amorphous Mg39Ni41Hf20 by ML-DFT (r2SCAN) (remark: a learned potential made the glass; the modulus is about 15% above a fully relaxed glass's) => modulus of elasticity in tension 75 GPa
tetragonal AuHf$_{4}$In [P4/mmm] by ML-DFT (r2SCAN) => ω$_{p}$ 3.59 eV
ThRu4B4 [I41/acd] by ML-DFT (r2SCAN) => B$_{0}$ 268 GPa
LiSrBS3 [P21/c] by ML-DFT (r2SCAN) => predicted energy band gap 2.74 eV
monoclinic Fe$_{2}$Gd$_{5}$(110) surface [C2/c] by ML-DFT (r2SCAN) => electron work function 2.91 eV
KLaZr2O6 [P4/mmm], (100) surface by ML-DFT (r2SCAN) => specific surface energy 1.10 J/m^2
PtCu2Ti [Fm-3m] by ML-DFT (r2SCAN) => predicted energy band gap 0.00 eV
hexagonal C$_{5}$W$_{4}$Zr(10$\bar{1}$3) surface [P6$_{3}$/mmc] by ML-DFT (r2SCAN) => specific surface energy 3.41 J/m^2
rhombohedral Bi (elemental bismuth) [R$\bar{3}$m], dilute-limit Mn incorporation by ML-r2SCAN+rVV10 => solution energy referenced to the solute's elemental chemical potential 1.04 eV
rhombohedral Cu$_{2}$MnS$_{8}$V$_{3}$(11$\bar{2}$6) surface [R$\bar{3}$m] by ML-r2SCAN+rVV10 => specific surface energy 0.85 J/m^2
monoclinic Ga$_{5}$Pd$_{2}$Y$_{4}$ [P2/m] by ML-DFT (r2SCAN) => ω$_{p}$ 3.99 eV
Cd(0001)/1L-Sb$_{2}$Te$_{3}$ junction by ML-r2SCAN+rVV10 => unrelaxed separation energy per unit area 0.49 J/m^2
hexagonal Ge$_{2}$K$_{3}$LuO$_{7}$ [P6$_{3}$/mmc] by ML-DFT (r2SCAN) => conduction-band effective mass 0.48 m₀
triclinic Cl$_{2}$CrK$_{8}$Tl(100) surface [P1] by ML-r2SCAN+rVV10 => electron work function 2.11 eV
CoGa3 on c-BN(001) by ML-r2SCAN with HSE06 band edges (remark: this method failed a lab check) => barrier height Φ$_{Bn}$ 3.19 eV
rhombohedral RhS$_{6}$Zr$_{3}$ [R$\bar{3}$] by ML-DFT (r2SCAN) => predicted energy band gap 0.00 eV
Ag2Ga2SSe3 [C2], In on Ga's site by ML-DD-RSH-CAM (remark: further charges may be stable) => E(0/-) - E$_{VBM}$ 2.24 eV
amorphous Ti$_{0.7}$Hf$_{0.3}$O$_{2}$ on 1L-WSe$_{2}$ by ML-r2SCAN with hybrid band edges (remark: a learned potential made the glass; this method failed a lab check) => conduction band discontinuity (Ti$_{0.7}$Hf$_{0.3}$O$_{2}$ relative to WSe$_{2}$) -0.01 eV
In0.3125Ga0.6875As/ZnS0.4375Te0.5625 on In0.375Ga0.625As(001) by ML-HSE06 with spin–orbit coupling (remark: this method failed a lab check) => valence band step from ZnS$_{0.4375}$Te$_{0.5625}$ to In$_{0.3125}$Ga$_{0.6875}$As 0.39 eV
a-Ti$_{0.49}$Zr$_{0.32}$Al$_{0.19}$O$_{1.905}$ by ML-r2SCAN with HSE06's shift (remark: a learned potential made the glass; this method failed a lab check) => predicted band gap energy by the Tauc method 4.22 eV
tetragonal GeN$_{2}$Ti [P4/mmm] by ML-r2SCAN, quasi-harmonic to first order => mean linear thermal expansion coefficient at room temperature from r2SCAN 14.1 ppm/°C
Ba2Sr2LaY5S13 [P213], at 300 K by ML-DFT (r2SCAN) => monoisotopic lattice thermal conductivity 1.18 W/m·K
Ni$_{3}$Sn$_{4}$(001)/PbClF(001) interface, coincidence cell 2 by ML-r2SCAN+rVV10 with HSE06 band edges (remark: this method failed a lab check) => barrier height Φ$_{Bn}$ 0.76 eV
a-Si$_{0.59}$In$_{0.41}$O$_{1.795}$ by ML-r2SCAN+rVV10 (remark: a learned potential made the glass) => modulus of elasticity in tension 77 GPa
triclinic Ca(OH)$_{2}$·H$_{2}$O [P1] by ML-DFT (r2SCAN) => electronic contribution to the dielectric constant 2.49
monoclinic CuNbRb$_{2}$Te$_{4}$ [C2/m] by ML-DFT (r2SCAN) => ε$_{elec}$ from r2SCAN 6.36
Sr2YSbO6 [P21/c], C on Sb's site by ML-r2SCAN with HSE06 band edges (remark: further charges may be stable) => E(0/-) - E$_{VBM}$ 1.83 eV
Th(100) on polar orthorhombic ZrO$_{2}$(100) by ML-r2SCAN+rVV10 (remark: this method failed a lab check) => work of separation W$_{sep}$ 2.22 J/m^2
Hg in Al at 900 K by ML-DFT (r2SCAN) => Gibbs energy of GB segregation -0.42 eV
BL Bi$_{2}$Te$_{3}$ by ML-r2SCAN+rVV10 (remark: this method failed a lab check) => ideal work of separation 0.301 J/m^2
Rh(001)/matlockite-type LaOBr(001) interface by ML-r2SCAN+rVV10 with HSE06 band edges => barrier height Φ$_{Bn}$ 1.69 eV
Sb(01$\bar{1}$2)/1L-SnS$_{2}$ junction by ML-r2SCAN+rVV10 with HSE06 band edges (remark: this method failed a lab check) => barrier height Φ$_{Bn}$ 0.23 eV